Surrogate-model predictions

When InTaO₄(010) covered by Cu₃Au(111) is calculated with ML-r²SCAN+rVV10 (remark: this method failed a lab check: a work of adhesion's change between two substrates), the interfacial cleavage energy is 1.37 J/m2.
When cubic TaN(100)/A15 W(100) is calculated with ML-r²SCAN+rVV10, the work of separation (WoS) is 4.66 J/m2.
When cubic HfC(100)/orthorhombic Bi₂TeO₆(010) is calculated with ML-r²SCAN+rVV10 (remark: this method failed a lab check: work of separation), the work of separation (WoS) is 2.41 J/m2.
When β-Co(111)/cubic Ni₃Ge(111) is calculated with ML-r²SCAN+rVV10, the work of separation (WoS) is 4.41 J/m2.
We ran ML-r²SCAN+rVV10 on hexagonal SrAs(101̄0)/cubic InAs(110) and found that its work of separation (WoS) is 0.96 J/m2.
When SnO₂(110) covered by AgMg(110) is calculated with ML-r²SCAN+rVV10 (remark: this method failed a lab check: a work of adhesion's change between two substrates), the interfacial cleavage energy is 2.01 J/m2.
We ran ML-r²SCAN+rVV10 on cubic ScAs(100)/hexagonal Mg(0001) and found that its work of separation (WoS) is 1.1 J/m2.
We ran ML-r²SCAN+rVV10 on Fd-3m Bi2Ru2O7(100) on C2/m AlNbO4(20-1) (remark: this method failed a lab check: work of separation) and found that its work of separation (WoS) is 1 J/m2.